Surrogate-model predictions

## F$\bar{4}$3m boron nitride (110)/Cmcm magnesium dititanate (001) junction
ML-r2SCAN+rVV10 results
work of separation: 1.92 J/m²

## Ni(111) on LaPO4(001) (monazite structure)
ML-r2SCAN+rVV10 results
remark: this method failed a lab check: a work of adhesion's change between two substrates
work of separation: 0.94 J/m²

## Pnnm Pd$_{2}$B(010)/Fm$\bar{3}$m Co$_{2}$FeAl(110) junction
ML-r2SCAN+rVV10 results
work of separation: 3.43 J/m²

## P$\bar{3}$m1 CaZn$_{2}$P$_{2}$(0001)/Fm$\bar{3}$m hafnium oxide (111) junction
ML-r2SCAN+rVV10 results
work of separation: 0.53 J/m²

## Fm$\bar{3}$m zirconium dodecaboride (100)/P6$_{3}$/mmc Pm(0001) junction
ML-r2SCAN+rVV10 results
work of separation: 3.55 J/m²

## Im$\bar{3}$m sodium(111)/Cmcm CaAg(010) junction
ML-r2SCAN+rVV10 results
work of separation: 0.65 J/m²

## Pnma Cr$_{3}$C(001)/Pm$\bar{3}$m TbZn(100) junction
ML-r2SCAN+rVV10 results
work of separation: 4.03 J/m²

## Pnma LaAsTe(001)/R$\bar{3}$m RbTbSe$_{2}$(10$\bar{1}$1) junction
ML-r2SCAN+rVV10 results
work of separation: 0.75 J/m²

## P$\bar{6}$m2 tungsten carbide (10$\bar{1}$0)/Pnma platinum monogermanide (001) junction
ML-r2SCAN+rVV10 results
work of separation: 2.71 J/m²

## P6/mmm YGa$_{2}$(11$\bar{2}$0)/P6$_{2}$22 niobium disilicide (0001) junction
ML-r2SCAN+rVV10 results
work of separation: 2.89 J/m²

## Im$\bar{3}$m chromium(111)/P4$_{2}$/mnm tantalum dioxide (110) junction
ML-r2SCAN+rVV10 results
work of separation: 2.64 J/m²

## Pnma PdGe(011) on Fm-3m Th(100)
ML-r2SCAN+rVV10 results
work of separation: 3.09 J/m²

## P6/mmm zirconium diboride (10$\bar{1}$1)/P6$_{3}$/mmc boron nitride (0001) junction
ML-r2SCAN+rVV10 results
remark: this method failed a lab check: work of separation
work of separation: 0.4 J/m²

## titanium aluminide (101)/lanthanum phosphate (001)
ML-r2SCAN+rVV10 results
remark: this method failed a lab check: a work of adhesion's change between two substrates
work of separation: 1.15 J/m²

## Pm-3m ScRh3(100) on P63/mmc ZrNi3(10-11)
ML-r2SCAN+rVV10 results
work of separation: 4.8 J/m²

## P63/mmc Ti2AlC(0001) on Fm-3m Pd(100)
ML-r2SCAN+rVV10 results
work of separation: 5.7 J/m²

## C2/m Ni$_{3}$Sn$_{4}$(001)/P6/mmm LaGa$_{2}$(0001) junction
ML-r2SCAN+rVV10 results
work of separation: 2.37 J/m²

## Pn$\bar{3}$m cuprous oxide (111)/R$\bar{3}$m boron suboxide (10$\bar{1}$1) junction
ML-r2SCAN+rVV10 results
work of separation: 2.6 J/m²

## Pnnm RuAs2(101) on Pm-3m Na3OCl(100)
ML-r2SCAN+rVV10 results
work of separation: 1.34 J/m²

## P6$_{3}$/mmc AuSn(10$\bar{1}$0)/I4$_{1}$/a strontium molybdate (101) junction
ML-r2SCAN+rVV10 results
remark: this method failed a lab check: work of separation
work of separation: 0.48 J/m²

## Pnma iridium monosilicide (011)/Pm$\bar{3}$m YbIn(100) junction
ML-r2SCAN+rVV10 results
work of separation: 2.63 J/m²

## Fm$\bar{3}$m titanium carbide (100)/P6$_{3}$/mmc beryllium(0001) junction
ML-r2SCAN+rVV10 results
work of separation: 2.54 J/m²

## P$\bar{6}$m2 tungsten carbide (10$\bar{1}$0)/R$\bar{3}$m diyttrium carbide (10$\bar{1}$4) junction
ML-r2SCAN+rVV10 results
work of separation: 3.19 J/m²

## Immm V$_{3}$B$_{4}$(001)/Pm$\bar{3}$m barium stannate (100) junction
ML-r2SCAN+rVV10 results
remark: this method failed a lab check: work of separation
work of separation: 3.83 J/m²

## P63/mmc WB2(0001) on I4/mcm CuAl2(101)
ML-r2SCAN+rVV10 results
work of separation: 4.19 J/m²

## I4$_{1}$/amd tin(100)/P6/mmm magnesium diboride (10$\bar{1}$1) junction
ML-r2SCAN+rVV10 results
work of separation: 1.41 J/m²

## Im-3m Mo(100) on P2/c MgWO4(010)
ML-r2SCAN+rVV10 results
remark: this method failed a lab check: work of separation
work of separation: 1.43 J/m²

## Cc Cu$_{2}$SiS$_{3}$(010)/P4$_{2}$/mmc platinum(II) sulfide (101) junction
ML-r2SCAN+rVV10 results
work of separation: 0.75 J/m²

## P6/mmm LaGa$_{2}$(0001)/Fddd titanium disilicide (010) junction
ML-r2SCAN+rVV10 results
work of separation: 2.4 J/m²

## F-43m BeTe(110) on R-3m KBiS2(10-14)
ML-r2SCAN+rVV10 results
work of separation: 0.42 J/m²

## P6$_{3}$/mmc Ti$_{2}$GaC(0001)/Pm$\bar{3}$m HoTl(110) junction
ML-r2SCAN+rVV10 results
work of separation: 3.12 J/m²

## I4$_{1}$/amd scandium phosphate (110)/C2/m magnesium metavanadate (001) junction
ML-r2SCAN+rVV10 results
work of separation: 1.06 J/m²